Surrogate-model predictions

Ag2SiS3 (001) (P2_1/c) covered by Ti3AlC (100) (Pm-3m)
functional: estimated r2SCAN+rVV10
remark: this method failed a lab check: work of separation
work of separation: 1.8 J/m²

Os (0001) deposited on corundum-structured Ga2O3 (11−20)
functional: estimated r2SCAN+rVV10
remark: this method failed a lab check: a work of adhesion's change between two substrates
work of separation: 2.14 J/m²

Sr2TiO4 (001) (I4/mmm) covered by TbNiSb (100) (F-43m)
functional: estimated r2SCAN+rVV10
work of separation: 1.15 J/m²

Fm-3m CeO2(110) on F-43m CdTe(110)
functional: estimated r2SCAN+rVV10
work of separation: 0.45 J/m²

MgAl2Se4 (0001) (R-3m) covered by GdTaO4 (010) (P2/c)
functional: estimated r2SCAN+rVV10
work of separation: 0.28 J/m²

Pt (001) deposited on InTaO4 (−111)
functional: estimated r2SCAN+rVV10
remark: this method failed a lab check: a work of adhesion's change between two substrates
work of separation: 1.28 J/m²

I4/mcm TiSb2(110) on C2/c Pd5B2(201)
functional: estimated r2SCAN+rVV10
work of separation: 2.58 J/m²

SrSn2As2 (0001) (R-3m) covered by Nb6C5 (110) (C2/m)
functional: estimated r2SCAN+rVV10
work of separation: 1.8 J/m²

Mg(0001) on ZrO2(001) (tetragonal zirconia structure)
functional: estimated r2SCAN+rVV10
remark: this method failed a lab check: a work of adhesion's change between two substrates
work of separation: 0.98 J/m²

BaTiO3 (11-20) (R3m) covered by Zr (0001) (P6_3/mmc)
functional: estimated r2SCAN+rVV10
remark: this method failed a lab check: work of separation
work of separation: 2.59 J/m²

MgI2 (0001) (P-3m1) covered by CoF2 (101) (P4_2/mnm)
functional: estimated r2SCAN+rVV10
work of separation: 0.26 J/m²

AuSn (0001) (P6_3/mmc) covered by HfRu (110) (Pm-3m)
functional: estimated r2SCAN+rVV10
work of separation: 2.9 J/m²

Ba2HfS4 (001) (I4/mmm) covered by TaS3 (10-2) (P2_1/m)
functional: estimated r2SCAN+rVV10
remark: this method failed a lab check: work of separation
work of separation: 0.3 J/m²

Cu3TaSe4 (100) (P-43m) covered by LaS (100) (Fm-3m)
functional: estimated r2SCAN+rVV10
remark: this method failed a lab check: work of separation
work of separation: 1.25 J/m²

TmOI (001) (P4/nmm) covered by SnF3 (100) (Fm-3m)
functional: estimated r2SCAN+rVV10
work of separation: 0.16 J/m²

Li2Te (111) (Fm-3m) covered by HfTe2 (0001) (P-3m1)
functional: estimated r2SCAN+rVV10
remark: this method failed a lab check: work of separation
work of separation: 0.3 J/m²